Throughout this document, values are a machine-learned model's estimates of what the named functional would produce, not calculations or measurements. Some random noise has been added.

Density functional theory with ML-estimated HSE06 puts the binding energy (cost of moving the two defects far apart, all species neutral) for Br substituting for O adjacent to Cu on the Sn sublattice in rutile SnO2 at 3.4 eV.
For a system consisting of the first-neighbour pair formed by an extra Pt atom between lattice sites and an interstitial Ta atom in zinc-blende InP, the ML-estimated HSE06 binding energy (neutral pair relative to its separate neutral parts, positive if bound) is about 1.3 eV.
In this work, the binding energy (cost of moving the two defects far apart, all species neutral) for ZnO (P63mc) containing Ge on the Zn sublattice and B occupying one Zn site as nearest neighbours at the ML-estimated HSE06 level is 0.6 eV.
With the ML-estimated HSE06 functional, the defect binding energy (pair and separate parts all uncharged, positive means bound) for a pair of adjacent defects in HfSiO4 (I41/amd) comprising one Ag atom in place of a host Si atom and Ag at an interstitial site works out to 6.31 eV.
What does ML-estimated HSE06 give for the association energy (energy released on pairing, with all species neutral) of Re substituting for W and As on the S sublattice side by side in monolayer WS2? 1.1 eV.
With the ML-estimated HSE06 functional, the binding energy for the first-neighbour pair formed by the Cl_i defect and one F atom in place of a host O atom in rock-salt MgO (remark: all defects neutral) works out to 6.23 eV.
Within the ML-estimated HSE06 approximation, the binding energy for a single Ti adatom and an adsorbed Pt atom on neighbouring sites in monolayer MoTe2 (remark: all defects neutral) takes the value 2.9 eV.
